Rough figures, taken from calculations and perturbed at random

Compound, Space group, Case, Functional, Remark, Result
3C-silicon carbide, -, Al–N complex (Al_Si–N_C), approximate hybrid DFT (HSE06), -, Eb (energy cost of separating the pair) for EF at midgap 1.24 eV
wurtzite zinc oxide, -, Mg–Sn complex (Mg_Zn–Sn_Zn), approximate hybrid DFT (HSE06), -, Eb (energy cost of separating the pair) for neutral pair from neutral constituents -0.22 eV
cubic gallium arsenide, -, S–vacancy complex (S_As–V_Ga), approximate hybrid DFT (HSE06), v_Ga can rearrange into a lower defect, Eb (energy cost of separating the pair) for S_As^+1 + V_Ga^-3 ⇌ (S_As-V_Ga)^-2 0.89 eV
rhombohedral lanthanum aluminate, R-3c, Ca–N complex (Ca_La–N_O), approximate hybrid DFT (HSE06), -, Eb (energy cost of separating the pair) for Ca_La^-1 + N_O^+3 ⇌ (Ca_La-N_O)^+2 0.86 eV
m-zirconia, -, Ta–H complex (Ta_Zr–H_i), approximate hybrid DFT (HSE06), -, Eb (energy cost of separating the pair) for neutral pair from neutral constituents 1.94 eV
α-alumina, R-3c, Ca–F complex (Ca_Al–F_O), approximate hybrid DFT (HSE06), -, Eb (energy cost of separating the pair) for EF at midgap 0.83 eV
IGZO, P2/m, "F–H complex (F_i–H_i), an ordered alloy", approximate hybrid DFT (HSE06), F_i can rearrange into a lower defect, Eb (energy cost of separating the pair) for F_i^-1 + H_i^+1 ⇌ (F_i-H_i)^0 0.85 eV
bixbyite indium oxide, -, oxygen divacancy (V_O–V_O), approximate hybrid DFT (HSE06), -, Eb (energy cost of separating the pair) for EF at midgap -0.82 eV
monoclinic HfO2, P21/c, In on Hf's site next to interstitial H, approximate hybrid DFT (HSE06), -, Eb (energy cost of separating the pair) for In_Hf^-1 + H_i^+1 ⇌ (In_Hf-H_i)^0 0.39 eV
silicon-I, -, Ga–In complex (Ga_Si–In_Si), approximate hybrid DFT (HSE06), -, Eb (energy cost of separating the pair) for Ga_Si^-1 + In_Si^0 + h⁺ ⇌ (Ga_Si-In_Si)^0 0.96 eV
wurtzite gallium nitride, -, Ge–Mn complex (Ge_Ga–Mn_Ga), approximate hybrid DFT (HSE06), -, Eb (energy cost of separating the pair) for Ge_Ga^+1 + Mn_Ga^0 ⇌ (Ge_Ga-Mn_Ga)^+1 -0.03 eV
alpha-quartz silica, -, S–K complex (S_O–K_i), approximate hybrid DFT (HSE06), S_O–K_i(+1) is lower with its parts further apart, Eb (energy cost of separating the pair) for S_O^0 + K_i^+1 ⇌ (S_O-K_i)^+1 0.23 eV
zinc-blende InP, F-43m, Be on In's site next to Be on In's site, approximate hybrid DFT (HSE06), the host may rearrange around Be_In–Be_In(0), Eb (energy cost of separating the pair) for Be_In^-1 + Be_In^-1 + 2 h⁺ ⇌ (Be_In-Be_In)^0 0.16 eV
2H-molybdenum disulfide, P63/mmc, C–W complex (C_S–W_Mo), approximate hybrid DFT (HSE06), -, Eb (energy cost of separating the pair) for neutral pair from neutral constituents -0.53 eV
CuAu-I ordered InGaAs2, P-4m2, "Si on Ga's site next to a vacancy of Ga, an ordered alloy", approximate hybrid DFT (HSE06), Si_Ga–v_Ga can rearrange into a lower defect; v_Ga can rearrange into a lower defect, Eb (energy cost of separating the pair) for neutral pair from neutral constituents 1.17 eV
beta-gallium oxide, C2/m, C–In complex (C_O–In_Ga), approximate hybrid DFT (HSE06), the host may rearrange around C_O–In_Ga(+2); the host may rearrange around C_O(+2), Eb (energy cost of separating the pair) for C_O^+2 + In_Ga^0 ⇌ (C_O-In_Ga)^+2 -0.08 eV
C, Fd-3m, Be on C's site next to Sn on C's site, approximate hybrid DFT (HSE06), -, Eb (energy cost of separating the pair) for EF at the CBM -0.87 eV
cuprite (cuprous oxide), -, N–N complex (N_O–N_O), approximate hybrid DFT (HSE06), -, Eb (energy cost of separating the pair) for neutral pair from neutral constituents 0.3 eV
α-quartz germanium dioxide, -, Al–H complex (Al_Ge–H_i), approximate hybrid DFT (HSE06), -, Eb (energy cost of separating the pair) for neutral pair from neutral constituents 4.81 eV
A-lanthanum oxide, -, N–Si complex (N_O–Si_La), approximate hybrid DFT (HSE06), -, Eb (energy cost of separating the pair) for N_O^-1 + Si_La^+1 ⇌ (N_O-Si_La)^0 0.51 eV
zircon-type hafnium silicate, -, N–vacancy complex (N_O–V_O), approximate hybrid DFT (HSE06), the host may rearrange around N_O–v_O(+7); N_O–v_O(+7) may not be converged; N_O(+5) may not be converged; the host may rearrange around N_O(+5), Eb (energy cost of separating the pair) for N_O^+5 + V_O^+2 ⇌ (N_O-V_O)^+7 -1.92 eV